Surrogate-model predictions

HfO2 (P2_1/c), diffusion of interstitial C, monoclinic, q = +2; surrogate DFT (r2SCAN); migration barrier 1.37 eV
Ir (Fm-3m), diffusion of Ir-site Au via Ir vacancies, fcc; surrogate DFT (r2SCAN); migration barrier 2.51 eV
GaP (F-43m), diffusion of interstitial Nb, zinc-blende, q = 0; ML-estimated DFT (r2SCAN); migration barrier 1.52 eV
ZnO (P6_3mc), diffusion of interstitial Ru, wurtzite, q = +2; ML-predicted DFT (r2SCAN); migration barrier 1.43 eV
YOF (R-3m), diffusion of Y-site Zr via Y vacancies, rhombohedral, q = -2; ML-estimated DFT (r2SCAN); migration barrier 3.28 eV
Al2O3 (C2/m), diffusion of interstitial Ru, θ-phase, q = +2; ML-DFT (r2SCAN); migration barrier 1.11 eV
GeO2 (P3_121), diffusion of interstitial N, α-quartz, q = -3; ML-predicted DFT (r2SCAN); migration barrier 1.57 eV
C (Fd-3m), diffusion of interstitial O, diamond-cubic, q = 0; ML-predicted DFT (r2SCAN); migration barrier 3.29 eV
SnO (P4/nmm), diffusion of interstitial Ta, tetragonal, q = +3; ML-DFT (r2SCAN); migration barrier 1.32 eV
ZnS (F-43m), diffusion of interstitial F, zinc-blende, q = +1; ML-hybrid DFT (HSE06); migration barrier 1.8 eV
AlAs (F-43m), Ge migration by the interstitial mechanism, zinc-blende, charge 0; ML-predicted DFT (r2SCAN); migration barrier 0.78 eV
SiC (P6_3mc), diffusion of interstitial vanadium, 4H, q = -1; ML-estimated DFT (r2SCAN); migration barrier 2.78 eV
ZnTe (F-43m), As migration by the vacancy mechanism, zinc-blende, on Zn's site, paired with a vacancy of Zn, charge +1; estimated DFT (r2SCAN); migration barrier 1.94 eV
GaSb (F-43m), diffusion of Ga-site Mn via Ga vacancies, zinc-blende, q = +2; ML-predicted DFT (r2SCAN); migration barrier 1.62 eV
GaAs (F-43m), diffusion of Ga-site Fe via Ga vacancies, zinc-blende, q = -2; ML-predicted DFT (r2SCAN); migration barrier 2.03 eV
InGaZnO4 (P2/m), W migration by the interstitial mechanism, ordered crystalline, charge +3; ML-estimated DFT (r2SCAN); migration barrier 1.58 eV